Compound & Symmetry & Functional & Hydrostatic bulk modulus [GPa] \\
\hline
AlGe$_2$STi$_2$V$_2$ & Pmmm, No. 47 & ML-r2SCAN meta-GGA & 129 \\
In$_{11}$Ni$_2$Sr$_5$Y$_6$ & P6$_3$/mmc, No. 194 & ML-r²SCAN+rVV10 & 50 \\
P$_2$ScSe$_6$ & R3, No. 146 & ML-r²SCAN+rVV10 & 17 \\
CaHPO$_3$·H$_2$O & P2$_1$/c, No. 14 & ML-r2SCAN meta-GGA & 44 \\
Ag$_3$Mg$_2$O$_6$Ru & C2/m, No. 12 & ML-r2SCAN meta-GGA & 120 \\
Br$_4$FGeI$_3$Sn$_3$ & Pnma, No. 62 & ML-r²SCAN+rVV10 & 13 \\
La$_3$Nb & Imma, No. 74 & ML-r2SCAN meta-GGA & 32 \\
Sc2Si5 & Pmmn & ML-r2SCAN meta-GGA & 98 \\
AcTaO4 & C2/c & ML-r2SCAN meta-GGA & 127 \\
CaO$_3$P & Pnma, No. 62 & ML-r²SCAN+U & 60 \\
Ta4AuC2S & P-6m2 & ML-r2SCAN meta-GGA & 223 \\
CuNiAlTe6 & P-31c & ML-r²SCAN+U & 50 \\
LaPtB4 & I4/mmm & ML-r2SCAN meta-GGA & 189 \\
HgSbW & R3m, No. 160 & ML-r²SCAN+rVV10 & 52 \\
LaSe$_6$Sn$_4$ & P6$_3$/mmc, No. 194 & ML-r²SCAN+rVV10 & 38 \\
GeN$_2$Ni & C2/c, No. 15 & ML-r2SCAN meta-GGA & 149 \\
CuNi$_9$P$_2$ & P4/mmm, No. 123 & ML-r2SCAN meta-GGA & 223 \\
AuMo$_{13}$SiW$_5$ & Cc, No. 9 & ML-r2SCAN meta-GGA & 278 \\
Cl$_6$Pd$_2$Ru & Fm$\bar{3}$m, No. 225 & ML-r2SCAN meta-GGA & 29 \\
Mg$_4$Rh$_4$Y$_3$ & Immm, No. 71 & ML-r2SCAN meta-GGA & 87 \\
Al$_4$Hf$_2$Mg$_9$Ni$_6$ & P$\bar{6}$m2, No. 187 & ML-r2SCAN meta-GGA & 87 \\
CrO$_8$P$_2$SrZn & P$\bar{1}$, No. 2 & ML-r²SCAN+U & 86 \\
La2Hf3Ga16Rh2 & Cm & ML-r2SCAN meta-GGA & 99 \\
Au$_2$La$_3$Ni$_4$ & C2/m, No. 12 & ML-r2SCAN meta-GGA & 84 \\